ML-r²SCAN predicts that amorphous silicon lanthanum oxynitride (La/(Si+La) = 0.43, N/(N+O) = 0.5) (remark: a learned potential made the glass) has a static dielectric constant of 16.7.

ML-r²SCAN predicts that amorphous Al54Si43Ca3 oxynitride with 41% N (remark: a learned potential made the glass) has a static dielectric constant of 8.4.

ML-r²SCAN gives a-Te0.76Ba0.24O1.76 (remark: a learned potential made the glass) a static dielectric constant of 17.8.

ML-r²SCAN gives amorphous Zn46Sn42Mg12 oxide (remark: a learned potential made the glass) a static dielectric constant of 14.1.

ML-r²SCAN gives a-Ta0.53Al0.26Na0.14Ti0.07O1.925 (remark: a learned potential made the glass) a static dielectric constant of 14.1.

ML-r²SCAN predicts that a-In0.55Si0.37Al0.08O1.685 (remark: a learned potential made the glass) has a static dielectric constant of 10.4.

ML-r²SCAN gives Al0.73W0.27 metallic glass (density 2.226 g/cm³) (remark: a learned potential made the glass) a static dielectric constant of 16.8.

ML-r²SCAN gives a-Ti0.81Zn0.1Sr0.09O1.81 (remark: a learned potential made the glass) a static dielectric constant of 28.0.

ML-r²SCAN predicts that a-Zn-Ga-Sn-O (cation ratio Zn:Ga:Sn = 62:22:16) (remark: a learned potential made the glass) has a static dielectric constant of 13.2.

ML-r²SCAN gives amorphous Mo67Nb30Al3 oxide (remark: a learned potential made the glass) a static dielectric constant of 15.1.

ML-r²SCAN gives a-C-H (24 at.% H, balance C, density 2.050 g/cm³) (remark: a learned potential made the glass) a static dielectric constant of 8.7.

ML-r²SCAN predicts that a-Al0.51Hf0.38Zr0.11O1.745 (remark: a learned potential made the glass) has a static dielectric constant of 14.4.

ML-r²SCAN predicts that a-Ga0.58In0.38Zn0.04O1.48 (remark: a learned potential made the glass) has a static dielectric constant of 13.4.

ML-r²SCAN predicts that amorphous Si72Ca21Co7 oxide (remark: a learned potential made the glass) has a static dielectric constant of 6.09.

ML-r²SCAN gives amorphous Ag56Ta44 oxide (remark: a learned potential made the glass) a static dielectric constant of 20.5.

ML-r²SCAN gives a-Hf0.54Sr0.19La0.14Mg0.13O1.61 (remark: a learned potential made the glass) a static dielectric constant of 17.6.